Estimated by a model fitted to DFT

Formula, Method, Remark, Separation work [J/m^2]
CoPt(100) (P4/mmm)/Ta6S(10-1) (C2/c) interface, ML-estimated r²SCAN+rVV10, -, 4.54
Pm-3n Mo3Ge(100) on Fm-3m PbSe(100), ML-estimated r²SCAN+rVV10, this method failed a lab check: work of separation, 1.88
Pt2Si(100) (I4/mmm)/Si3Ge(110) (P-4m2) [diamond structure (100)] interface, ML-estimated r²SCAN+rVV10, this method failed a lab check: work of separation, 2.59
Nb3Al2C(110) (P4_132)/BeSe(110) (F-43m) interface, ML-estimated r²SCAN+rVV10, this method failed a lab check: work of separation, 1.32
RbErS2(10-14) (R-3m)/BaSnF6(01-12) (R-3) interface, ML-estimated r²SCAN+rVV10, -, 0.74
Ru5Si3(010) (Pbam)/InPO4(010) (Cmcm) interface, ML-estimated r²SCAN+rVV10, this method failed a lab check: work of separation, 1.19
Pm-3m NiAl(110) on Pm-3m YAg(110), ML-estimated r²SCAN+rVV10, -, 2.66
Im-3m W(110) on P63/mmc Cd(0001), ML-estimated r²SCAN+rVV10, -, 2.71